Surrogate-model predictions for known or invented materials (not simulated directly).

We ran ML-DFT-HSE06 on the tantalum iron aluminum antimonide Ta$_{2}$Fe$_{3}$AlSb [#160] and found that its predicted least direct gap is 1.40 eV.

We ran ML-r2SCAN+rVV10 shifted to the HSE06 gap on C$_{22}$H$_{32}$CrO$_{4}$P$_{2}$S$_{4}$ [#2] and found that its efficiency of an ideal solar cell 0.5 μm thick by direct absorption is 1.9 %.

We ran ML-DFT-r2SCAN on LaRh$_{3}$Cu$_{2}$ intermetallic [#191] and found that its mean interband ε2 from 800 to 2500 nm is 56.0.

When Al$_{5}$Sb$_{3}$Te$_{3}$ [#24] is calculated with ML-r2SCAN+SOC, the valence spin splitting coefficient α is 0.1375 eV Å.

When La$_{4}$PtAg$_{3}$ intermetallic [#123] is calculated with ML-DFT-r2SCAN, the elastic constant (C66) is 18.5 GPa.

We ran ML-r2SCAN+SOC on KNbB$_{2}$O$_{6}$ [#31] and found that its r2SCAN gap with the coupling is 3.96 eV.

When the gold aluminum germanide Au$_{6}$AlGe [#139] is calculated with ML-DFT-r2SCAN, the least unscreened plasma energy over polarisations is 5.74 eV.

When Cs$_{2}$Ga$_{6}$Ag$_{16}$Te$_{15}$S$_{3}$ [#5] is calculated with ML-r2SCAN+rVV10 and r2SCAN, the largest longitudinal d is 5.5 pC/N.

We ran ML-r2SCAN+rVV10 on TiO(NO$_{3}$)$_{2}$ [#114] and found that its predicted least direct gap is 2.80 eV.

We ran ML-DFT-r2SCAN on NdWO$_{4}$Cl [#12] and found that its highest longitudinal phonon frequency at gamma is 1014 cm-1.

We ran ML-r2SCAN+rVV10 on Pnma SrNbO3(010) on P4/mmm Sr2Nb5O9(001) and found that its contact potential is -0.72 eV.

When MoRh$_{2}$Cu intermetallic [#11] is calculated with ML-DFT-r2SCAN, the elastic constant (C33) is 378 GPa.